Surrogate-model predictions

## Pm-3n Nb3Au(111)/R-3m Bi2Se3(0001) interface
surrogate r²SCAN+rVV10 results
remark: this method failed a lab check: work of separation
work of separation: 2.81 J m⁻²

## Cmcm YSi(001)/P6/mmm HfB2(11-20) interface
surrogate r²SCAN+rVV10 results
work of separation: 2.64 J m⁻²

## I4/mmm WSi2(001)/Pn-3m SiC2N4(100) interface
surrogate r²SCAN+rVV10 results
remark: this method failed a lab check: work of separation
work of separation: 1.4 J m⁻²

## R-3 CrBr3(0001)/Fm-3m Xe(111) interface
surrogate r²SCAN+rVV10 results
work of separation: 0.15 J m⁻²

## Pnma Pt2Ge3(001)/Pm-3m LaSn3(100) interface
surrogate r²SCAN+rVV10 results
work of separation: 1.84 J m⁻²

## Pmc21 ScAlN2(010) [wurtzite (10-10)] on I41/amd ScPO4(110)
surrogate r²SCAN+rVV10 results
work of separation: 1.1 J m⁻²

## F-43m BN(110)/Fm-3m Rb2S(110) interface
surrogate r²SCAN+rVV10 results
work of separation: 0.44 J m⁻²

## P-3m1 PtSe2(0001)/Pnma SrZnO2(001) interface
surrogate r²SCAN+rVV10 results
remark: this method failed a lab check: work of separation
work of separation: 0.59 J m⁻²

## Fm-3m NbC(100)/Fm-3m BaF2(110) interface
surrogate r²SCAN+rVV10 results
remark: this method failed a lab check: work of separation
work of separation: 0.65 J m⁻²

## Pm-3m FeNi3(100)/Immm Ti3B4(001) interface
surrogate r²SCAN+rVV10 results
work of separation: 4.29 J m⁻²

## Im-3m Cr(100) on P4/mbm Ta3B2(110)
surrogate r²SCAN+rVV10 results
work of separation: 4.25 J m⁻²

## I4/mcm TiSb2(112)/P212121 BaSiO3(001) interface
surrogate r²SCAN+rVV10 results
remark: this method failed a lab check: work of separation
work of separation: 1.2 J m⁻²